According to ML-r²SCAN+rVV10 with HSE06 band edges, NdRhO3 (100) (Pnma) covered by HfO2 (010) (Pbca) (remark: 4f levels left out) has a valence offset (film less substrate) of -1.80 eV.

According to ML-r²SCAN+rVV10 with HSE06 band edges, CdS (110) (F-43m) covered by TbNiSb (110) (F-43m) (remark: 4f levels left out) has a valence offset (film less substrate) of 1.97 eV.

According to ML-r²SCAN+rVV10 with HSE06 band edges, ThO2 (111) (Fm-3m) covered by BaMg2P2 (0001) (P-3m1) has a valence offset (film less substrate) of 3.11 eV.

At the ML-r²SCAN+rVV10 with HSE06 band edges level, K2HgO2 (001) (I4/mmm) covered by ZnIn2Se4 (100) (I-4), fit 2 shows a valence offset (film less substrate) of -1.34 eV.

At the ML-r²SCAN+rVV10 with HSE06 band edges level, Pca21 ZrO2(110) on I-42d CuInSe2(110), fit 2 shows a valence offset (film less substrate) of -2.93 eV.

According to ML-r²SCAN+rVV10 with HSE06 band edges, YNiBi (100) (F-43m) covered by SmSF (001) (P4/nmm) (remark: 4f levels left out) has a valence offset (film less substrate) of -2.49 eV.

According to ML-r²SCAN+rVV10 with HSE06 band edges, AlF3 (11-20) (R-3c) covered by Sr2Ta2O7 (010) (Cmcm) has a valence offset (film less substrate) of 3.23 eV.

According to ML-r²SCAN+rVV10 with HSE06 band edges, Pm-3m Ca3SnO(100) on I4/m CsAgO(100) has a valence offset (film less substrate) of 3.28 eV.

According to ML-r²SCAN+rVV10 with HSE06 band edges, R-3c Al2O3(0001) on P63/mmc BaNiO3(10-10) has a valence offset (film less substrate) of -0.09 eV.

According to ML-r²SCAN+rVV10 with HSE06 band edges, KDyS2 (10-14) (R-3m) covered by GaPO4 (10-10) (P3_121) (remark: 4f levels left out) has a valence offset (film less substrate) of -4.07 eV.

At the ML-r²SCAN+rVV10 with HSE06 band edges level, CuAlTe2 (001) (I-42d) covered by SrO (100) (Fm-3m) shows a valence offset (film less substrate) of -0.01 eV.

According to ML-r²SCAN+rVV10 with HSE06 band edges, R-3m Sr2NBr(0001) on P63/mmc MoSe2(0001) has a valence offset (film less substrate) of -0.55 eV.

According to ML-r²SCAN+rVV10 with HSE06 band edges, LaVO4 (010) (P2_1/c) covered by LiNbO2 (0001) (P6_3/mmc) has a valence offset (film less substrate) of 4.40 eV.

At the ML-r²SCAN+rVV10 with HSE06 band edges level, InI (010) (Cmcm) covered by K2Te (111) (Fm-3m) shows a valence offset (film less substrate) of -0.40 eV.

At the ML-r²SCAN+rVV10 with HSE06 band edges level, WSe2 (0001) (P6_3/mmc) covered by Li3P (0001) (P6_3/mmc) shows a valence offset (film less substrate) of 0.89 eV.

According to ML-r²SCAN+rVV10 with HSE06 band edges, Pca21 HfO2(100) on I-42m Cu2CdSnTe4(001) has a valence offset (film less substrate) of -3.86 eV.

At the ML-r²SCAN+rVV10 with HSE06 band edges level, ZrSe3 (001) (P2_1/m) covered by MgH2 (110) (P4_2/mnm) shows a valence offset (film less substrate) of -1.45 eV.

At the ML-r²SCAN+rVV10 with HSE06 band edges level, PbSb2O6 (10-12) (P-31m) covered by GdNbO4 (010) (C2/c) (remark: 4f levels left out) shows a valence offset (film less substrate) of -1.14 eV.

According to ML-r²SCAN+rVV10 with HSE06 band edges, SiO2 (01-11) (P3_221) covered by RbHgF3 (110) (Pm-3m) has a valence offset (film less substrate) of 1.65 eV.

At the ML-r²SCAN+rVV10 with HSE06 band edges level, AlTaO4 (010) (Pbcn) covered by Mg4Nb2O9 (0001) (P-3c1) shows a valence offset (film less substrate) of -0.52 eV.

According to ML-r²SCAN+rVV10 with HSE06 band edges, Ge (110) (Fd-3m) covered by Tl2O (0001) (R-3m) has a valence offset (film less substrate) of -0.96 eV.

According to ML-r²SCAN+rVV10 with HSE06 band edges, F-43m BP(110) on R-3m Sr3V2O8(01-15), fit 2 has a valence offset (film less substrate) of 3.38 eV.

At the ML-r²SCAN+rVV10 with HSE06 band edges level, Fm-3m SrO(100) on Pm-3m KZnF3(110) shows a valence offset (film less substrate) of 3.62 eV.

According to ML-r²SCAN+rVV10 with HSE06 band edges, InP (111)A (F-43m) covered by WO3 (001) (P4/nmm), fit 2 has a valence offset (film less substrate) of -1.95 eV.